Estimated by a model fitted to DFT

We ran estimated r2SCAN+rVV10 on IrSi (101) [Pnma]/Nb (100) [Im-3m] and found that its work of separation is 4.4 J/m².

When ZnGeN2 (100) [Pna2_1]/ZrSe2 (0001) [P-3m1] is calculated with estimated r2SCAN+rVV10, the work of separation is 0.48 J/m².

We ran estimated r2SCAN+rVV10 on Fd-3m YRh2(111) on Fm-3m NaCl(100) (remark: this method failed a lab check: work of separation) and found that its work of separation is 0.76 J/m².

When Ga(010) on AlPO4(10−12) (berlinite structure) is calculated with estimated r2SCAN+rVV10 (remark: this method failed a lab check: a work of adhesion's change between two substrates), the work of separation is 0.45 J/m².

We ran estimated r2SCAN+rVV10 on C2/m NbSb2(10-1) on Fm-3m Cs2SnCl6(111) (remark: this method failed a lab check: work of separation) and found that its work of separation is 0.24 J/m².

When Pmmn Cu3Ge(001) on P-6m2 NbN(10-10) is calculated with estimated r2SCAN+rVV10, the work of separation is 1.46 J/m².

When Pm-3m MgPd(110) on P4mm BaTiO3(100) is calculated with estimated r2SCAN+rVV10 (remark: this method failed a lab check: work of separation), the work of separation is 1.35 J/m².

We ran estimated r2SCAN+rVV10 on TiIr3 (111) [Pm-3m]/Re (0001) [P6_3/mmc] and found that its work of separation is 6.4 J/m².

We ran estimated r2SCAN+rVV10 on NiSb2 (010) [Pnnm]/GeO2 (10-10) [P3_121] (remark: this method failed a lab check: work of separation) and found that its work of separation is 1.37 J/m².

When KCl (100) [Fm-3m]/Ar (111) [Fm-3m] is calculated with estimated r2SCAN+rVV10, the work of separation is 0.07 J/m².

When Fd-3m LiGa(100) on Pnnm In4Te3(010) is calculated with estimated r2SCAN+rVV10 (remark: this method failed a lab check: work of separation), the work of separation is 0.61 J/m².

When Ta3S2 (010) [Aem2]/IrO2 (100) [P4_2/mnm] is calculated with estimated r2SCAN+rVV10, the work of separation is 2.19 J/m².

We ran estimated r2SCAN+rVV10 on Ti6O (0001) [P-31c]/CaPdF6 (01-12) [R-3] (remark: this method failed a lab check: work of separation) and found that its work of separation is 7.79 J/m².

When Fm-3m ScB12(110) on P-43m Cu3TaS4(110) is calculated with estimated r2SCAN+rVV10 (remark: this method failed a lab check: work of separation), the work of separation is 1.73 J/m².

When GeTe (11-20) [R3m]/YF3 (010) [Pnma] is calculated with estimated r2SCAN+rVV10, the work of separation is 0.26 J/m².

We ran estimated r2SCAN+rVV10 on MnPt (001) [P4/mmm]/AuZn (111) [Pm-3m] and found that its work of separation is 3.1 J/m².

When ThP (100) [Fm-3m]/Cu2ZnSnSe4 (100) [I-4] is calculated with estimated r2SCAN+rVV10 (remark: this method failed a lab check: work of separation), the work of separation is 1.39 J/m².

When VIr3 (100) [Pm-3m]/LuRh2 (100) [Fd-3m] is calculated with estimated r2SCAN+rVV10, the work of separation is 5.28 J/m².

When ZrGe (110) [Pnma]/Pd4Se (110) [P-42_1c] is calculated with estimated r2SCAN+rVV10, the work of separation is 3.57 J/m².

We ran estimated r2SCAN+rVV10 on VP (10-10) [P6_3/mmc]/ZrSiS (001) [P4/nmm] and found that its work of separation is 0.46 J/m².

When SnO (001) [P4/nmm]/Cu2ZnGeS4 (001) [I-42m] is calculated with estimated r2SCAN+rVV10, the work of separation is 0.68 J/m².

We ran estimated r2SCAN+rVV10 on AlN (10-10) [P6_3mc]/SrCaSi (101) [Pnma] and found that its work of separation is 2.01 J/m².

When R-3m RbNdO2(0001) on I41/amd CaCrO4(100) is calculated with estimated r2SCAN+rVV10, the work of separation is 0.65 J/m².

We ran estimated r2SCAN+rVV10 on ZrTe2 (0001) [P-3m1]/Pt (110) [Fm-3m] and found that its work of separation is 1.64 J/m².

When Fm-3m HgPo(100) on Fm-3m PbS(100) is calculated with estimated r2SCAN+rVV10 (remark: this method failed a lab check: work of separation), the work of separation is 0.7 J/m².

When Ta3Al2C (100) [P4_132]/Ta2Se (001) [P4/nmm] is calculated with estimated r2SCAN+rVV10, the work of separation is 1.36 J/m².

When SrPd2 (100) [Fd-3m]/FeNi (100) [P4/mmm] is calculated with estimated r2SCAN+rVV10, the work of separation is 2.68 J/m².

When Pt (111)/MgB-terminated MgB2 (10−14) (aluminium diboride type) is calculated with estimated r2SCAN+rVV10 (remark: this method has passed no lab check, and failed one on pairs that react), the work of separation is 3.75 J/m².

We ran estimated r2SCAN+rVV10 on Li (110)/La2SiO5 (100) (X1 oxyorthosilicate type) (remark: this method failed a lab check: a work of adhesion's change between two substrates) and found that its work of separation is 1.04 J/m².

When CoGa (110) [Pm-3m]/CdAs2O6 (10-10) [P-31m] is calculated with estimated r2SCAN+rVV10 (remark: this method failed a lab check: work of separation), the work of separation is 2.11 J/m².

When Rh (100) [Fm-3m]/NbIr (110) [P4/mmm] is calculated with estimated r2SCAN+rVV10, the work of separation is 5.66 J/m².

We ran estimated r2SCAN+rVV10 on Nb4O5 (201) [P4_2/nmc]/PdGa (111) [P2_13] and found that its work of separation is 2.05 J/m².